Estimates, from a fitted model

Columns: ML-estimated band gap [electron volts]; ML-estimated melting point [K]; ML-estimated volume per atom V₀ [Å³ per atom]; ML-estimated thermal expansion coefficient [10⁻⁶/K]
BaNdScAg<sub>2</sub>Se<sub>5</sub>: 1.49, 1467, 25.2, 14.1
Si0.9Ga0.1: 0.98, 1197, 19.75, 4.5
La<sub>1.96</sub>Ba<sub>0.04</sub>CuO<sub>4</sub>: 2.01, 1980, 13.91, 12.8
Co1.4Ba0.6O: 1.10, 1592, 15.41, 12.7
LiTbSe<sub>2</sub>: 2.58, 1662, 23.5, 17.8
Bi<sub>2</sub>PdO<sub>5</sub>: 1.37, 1298, 14.29, 11.5
CuIr<sub>0.98</sub>Sn<sub>0.02</sub>F<sub>6</sub>: 1.54, 705, 12.52, 18.8
Cd<sub>0.87</sub>Mg<sub>0.13</sub>S: 2.71, 1534, 24.6, 4.1
Ba2As1.4Bi0.6S5: 1.71, 1198, 27.3, 16.6
Ca<sub>0.24</sub>Mg<sub>2.76</sub>Sb<sub>2</sub>: 0.90, 1266, 26.9, 20.3
tetragonal Ca<sub>2</sub>IrO<sub>6</sub>Zr (I4/m): 0.77, 2137, 12.04, 8.2
Cl<sub>0.06</sub>Br<sub>0.94</sub>F<sub>3</sub>: 3.40, 257, 16.40, 40.6
B<sub>0.95</sub>Ge<sub>0.05</sub>: 1.89, 1948, 7.82, 6.5
Ba<sub>3</sub>Fe<sub>2</sub>Cu<sub>2</sub>F<sub>16</sub>: 3.23, 1078, 13.80, 15.8
K<sub>6</sub>ZnSe<sub>1.8</sub>S<sub>2.2</sub>: 2.80, 1096, 30.7, 27.3
Cs<sub>0.7</sub>Rb<sub>0.3</sub>Cu<sub>2</sub>Cl<sub>3</sub>: 4.14, 572, 26.0, 27.3
Mg<sub>2</sub>PSi<sub>2</sub>As<sub>3</sub>: 1.91, 1396, 22.4, 4.7
Mg<sub>2</sub>SnTe<sub>4</sub>: 0.88, 1053, 32.2, 12.4
Sr<sub>2</sub>CdS<sub>3</sub>: 3.12, 1578, 25.1, 13.5
CsZrAgS<sub>3</sub>: 1.80, 1303, 25.3, 18.9
monoclinic K<sub>3</sub>CoC<sub>6</sub>O<sub>6</sub> (P2<sub>1</sub>/c): 3.29, 865, 16.32, 21.0
BiLiOS: 1.39, 1080, 17.33, 18.4
YbH<sub>2</sub>NO<sub>5</sub>: 3.93, 808, 10.11, 16.9
BaLa<sub>2</sub>NiO<sub>5</sub>: 2.33, 2165, 15.13, 12.8
orthorhombic Sn<sub>0.3</sub>Hg<sub>0.7</sub>Br<sub>2</sub> (Pnma): 2.85, 521, 33.2, 38.1
NaV<sub>2</sub>I<sub>3</sub>O<sub>13</sub>: 2.37, 759, 14.44, 21.3
Pd<sub>0.07</sub>Cu<sub>0.93</sub>CoO<sub>2</sub>: 1.60, 1733, 9.99, 7.2
Ga1.34Cu0.66Se2.1: 1.65, 1272, 22.6, 9.2
Be<sub>0.99</sub>Hg<sub>0.01</sub>Se: 3.84, 2110, 17.14, 7.3
LiGa0.4In0.6Te2: 1.79, 940, 30.7, 10.1
Rb<sub>2</sub>Cr<sub>1.6</sub>Yb<sub>6.4</sub>Se<sub>13</sub>: 0.94, 1487, 25.8, 16.7
Ba<sub>2</sub>SiSe<sub>3.74</sub>Te<sub>0.26</sub>: 2.57, 1493, 30.5, 16.8